Note: every value here is a machine-learned estimate of the named method's result; none was calculated or measured. Some random noise has been added.

ML-predicted r2SCAN puts the dopant segregation energy for one Na atom in an interstitial position at the interface that Ge(111) forms with TiSi2 (remark: an idealized interface) at -1.2 eV.
Based on ML-predicted r2SCAN, the dopant segregation energy for interstitial Zn at the interface of Mo on Si(111) (remark: an idealized interface) is estimated at about -1.8 eV.
The ML-predicted HSE06 prediction for the neutral-pair binding energy (positive when the pair is more stable than its separate neutral parts) of S at an interstitial site paired with Si occupying one Al site at nearest-neighbour distance in Al2O3 (C2/m) is 3.1 eV.
Here the neutral-pair binding energy (positive when the pair is more stable than its separate neutral parts) for rutile GeO2 with the Mn_i defect sitting right next to substitutional Te on the O site is given by ML-predicted HSE06 as -0.9 eV.
Within the ML-predicted HSE06 approximation, the neutral-interstitial binding energy for the complex formed when the Pt interstitial joins the BeV complex in Ge takes the value 4.2 eV.
Estimated relaxed work of adhesion for the RuAl(110)-on-rhombohedral oxyfluoride-type YOF(0001) interface carrying 1.3e15 Cr atoms per square centimetre (remark: this method failed a lab check: a work of adhesion's change between two substrates) (ML-predicted r2SCAN+rVV10): 0.9 J/m2.
The predicted binding energy of the added interstitial for the defect in silicon made by adding interstitial N to a complex of one vacancy and four Te on adjoining lattice sites (remark: all defects neutral), using ML-predicted HSE06, is 1.1 eV.
The entry for the nearest-neighbour configuration of a single Pt interstitial and an interstitial Ni atom in SiGe, ordered as zinc blende (the real alloy is random) records the ML-predicted HSE06 pair binding strength (energy by which the neutral pair lies below its separate neutral constituents) as about 1.3 eV.
Q: What is the ML-predicted r2SCAN work of separation for pseudobrookite-type Ta3N5(011) covered first with 8.0 atoms of C per square nanometre and then with Ir(001) (remark: not checked against measurements)? A: 1.5 J/m².
Going by ML-predicted HSE06, the binding energy (neutral pair relative to its separate neutral parts, positive if bound) for the nearest-neighbour pair of a vacancy on the O sublattice and substitutional Cr on the Ga site in Ga2O3 (C2/m) should be about -0.51 eV.
The complex binding energy (sum of the two neutral formation energies minus that of the neutral pair) for a complex of Br at a site normally held by Si and the In-on-Si substitution at nearest-neighbour separation in SiGe (F-43m), according to ML-predicted HSE06, is about 1.3 eV.
ML-predicted r2SCAN | the Pt2Sn3/Si(110) interface with Be at a site normally held by Si (remark: an idealized interface) | interfacial segregation energy (energy at the preferred interface site, taking the semiconductor interior as zero) | -2.06 eV
Modelling Mg(0001) on rock salt-type LiF(110) with N at a coverage of 0.33 ML trapped beneath the film (remark: this method failed a lab check: a work of adhesion's change between two substrates) with ML-predicted r2SCAN+rVV10, one finds that the relaxed work of separation is about 1.0 J/m².
Evaluating the relaxed work of adhesion for Ag(111) bonded to B-ended aluminium diboride-type VB2(0001) with H at 1 monolayer coverage in between (remark: this method has passed no lab check, and failed one on pairs that react) with ML-predicted r2SCAN+rVV10 gives 0.6 J/m².
Modelling ZnO containing Sr occupying one Zn site and the Se_O substitutional defect as nearest neighbours with ML-predicted HSE06, one finds that the neutral complex binding energy is about 0.19 eV.
